* Ba12YTaSn2As6N6 (P-1), neutral Sn vacancy, Sn-rich: ML-r²SCAN+rVV10 unrelaxed formation energy E_f 3.07 eV
* TiNi3 on Ge(001): ML-r²SCAN with HSE06 band edges (remark: this method failed a lab check) Schottky barrier height for holes 0.13 eV
* Hg10Ni6TcO17(OH) (P1): ML-DFT (r2SCAN) maximum atomic magnetic moment μ_max 1.60 μ_B
* monoclinic RhTeCl (#12): ML-r²SCAN+rVV10 shifted to the HSE06 gap theoretical maximum power conversion efficiency of a 0.5 μm thick solar cell from direct absorption 21.4 %
* triclinic bismuth tungsten molybdenum oxide Bi₄WMoO₁₂ (#1): ML-DFT (r2SCAN) predicted slope of the minimum direct gap vs. ln(V/V0) 5.05 eV
* tetragonal barium platinum indium germanide Ba₂Pt₄InGe₃ (#115): ML-DFT (r2SCAN) imaginary dielectric function ε2 (interband only) at 1.25 eV 24.8
* rhombohedral Sr₂U₃SO₁₂ (#166): ML-DFT (r2SCAN) electron effective mass in the ab plane 20.8 m_0
* trigonal cadmium tantalum vanadium oxide CdTaVO₆ (#143): ML-DFT (r2SCAN) E_coh (SOC) 5.83 eV per atom
* triclinic Na₃IBr₂ (#2): ML-r²SCAN+SOC α (VB spin splitting) 0.0000 eV Å
* monoclinic Na₅HfO₃N (#11): ML-DFT (r2SCAN) average volume per atom 14.7 Å³ per atom
* HoNiAs (F-43m): ML-DFT (r2SCAN) vibrational free energy at 1000 K -412 meV atom⁻¹
* cubic Fe-Au compound Fe₃Au (#225): ML-DFT (r2SCAN) density of states at the Fermi level 0.547 per eV per atom